Surrogate-model predictions

ML-HSE06 gives a single Cr interstitial and the H_i defect side by side in 4H-SiC (remark: shallow levels aren't counted) a 0/-1 thermodynamic level (from VBM) of 3.13 eV. ML-estimated HSE06 predicts that a nearest-neighbor pair of interstitial Li and Y at a Hf site in baddeleyite-type HfO2 (remark: shallow levels aren't counted) has a ε(0/-1) − E_V of 5.58 eV. ML-estimated HSE06 predicts that the first-neighbour pair formed by one F atom in place of a host Sb atom and an interstitial Cl atom in zinc-blende GaSb in F-43m (remark: shallow levels aren't counted) has a thermodynamic charge transition level (+1/-1) from the valence band of 0.49 eV. ML-predicted HSE06 gives Y on the B sublattice and the C_As substitutional defect on neighbouring sites in cubic BAs (remark: shallow levels aren't counted) a ε(0/-1) referenced to the valence band edge of 0.23 eV. estimated HSE06 gives the nearest-neighbour pair of Se on the O sublattice and one Mg atom in place of a host Al atom in theta-Al2O3 (remark: shallow levels aren't counted) a transition level above valence band (+2/+1) of 0.95 eV. estimated HSE06 gives a V_Se vacancy beside hafnium replacing a zinc atom in zinc-blende ZnSe (remark: shallow levels aren't counted) a +4/+2 ionization level above the VBM of 0.37 eV. estimated HSE06 gives the Na_Ca-Co_i complex in α-CaF2 (remark: shallow levels aren't counted) an energy of the -1/-2 transition above the valence band top of 8.84 eV. surrogate HSE06 gives a vacancy of Zn next to interstitial Mn in wurtzite ZnO (remark: shallow levels aren't counted) a ε(+3/+2) above the valence band maximum of 0.42 eV. surrogate HSE06 gives Cl on O's site next to interstitial O in cubic Sc2O3 (remark: shallow levels aren't counted) a thermodynamic -1/-2 level above the valence band of 5.66 eV. surrogate HSE06 predicts that the Cu_i-Na_i pair in diamond cubic Si in Fd-3m (remark: shallow levels aren't counted) has a +2/+1 ionization level above the VBM of 0.63 eV. ML-estimated HSE06 gives the W_In substitutional defect adjacent to the In interstitial in cubic In2O3 (remark: shallow levels aren't counted) a +4/+3 thermodynamic level (from VBM) of 1.82 eV. ML-estimated HSE06 predicts that tin at a boron site beside a nitrogen atom occupying a boron site in h-BN (remark: shallow levels aren't counted) has a thermodynamic +2/+1 level above the valence band of 0.71 eV. ML-predicted HSE06 predicts that the N_As-K_i pair in zinc-blende GaAs in F-43m (remark: shallow levels aren't counted) has an energy of the +1/-1 transition above the valence band top of 1.25 eV. estimated HSE06 gives an oxygen interstitial beside iron at a silicon site in β-Si3N4 (remark: shallow levels aren't counted) a +1/0 charge-state transition energy above the VBM of 0.07 eV. ML-HSE06 predicts that Mg substituting for Hf next to a Se atom occupying an O site in Hf0.5Zr0.5O2 in hafnia's polar orthorhombic form, with Hf and Zr in alternate (001) planes (remark: shallow levels aren't counted) has an energy of the 0/-2 transition above the valence band top of 2.4 eV. ML-estimated HSE06 hybrid DFT gives a defect pair of a vanadium interstitial and substitutional niobium on the indium site in zinc blende InP in F-43m, no. 216 (remark: shallow levels aren't counted) an ε(+2/+1) − Ev of 0.59 eV. ML-predicted HSE06 predicts that a nearest-neighbor pair of a phosphorus vacancy and indium substituting for gallium in zinc-blende GaP (remark: shallow levels aren't counted) has a (+1/-1) level measured from the valence band maximum of 1.17 eV. ML-estimated HSE06 predicts that the Nb_Si-F_i pair in Si2N2O in Cmc21 (remark: shallow levels aren't counted) has an energy of the -2/-4 transition above the valence band top of 6.4 eV. surrogate HSE06 predicts that a vacancy of O next to interstitial Cl in rhombohedral LaAlO3 (remark: shallow levels aren't counted) has a E(+3/+2) − E_VBM of 1.57 eV. estimated HSE06 gives Al at an Y site paired with Mg at an Y site in bixbyite Y2O3 (remark: shallow levels aren't counted) a ε(+1/0) referenced to the valence band edge of 1.17 eV. surrogate HSE06 gives the K_Ga-P_N complex in wurtzite GaN (remark: shallow levels aren't counted) a ε(0/-1) above the valence band maximum of 1.5 eV. ML-HSE06 predicts that Ga on Ti's site next to Te on O's site in rutile TiO2 (remark: shallow levels aren't counted) has a thermodynamic +3/+1 level above the valence band of 1.14 eV. ML-HSE06 gives O occupying one Be site next to N on the O sublattice in wurtzite BeO in P63mc (remark: shallow levels aren't counted) a +1/0 level relative to the VBM of 2.79 eV. estimated HSE06 predicts that interstitial F next to Ta on the In sublattice in In0.5Ga0.5As, with In and Ga in alternate (001) planes (the real alloy is mostly random) (remark: shallow levels aren't counted) has a ε(+1/0) referenced to the valence band edge of 0.63 eV.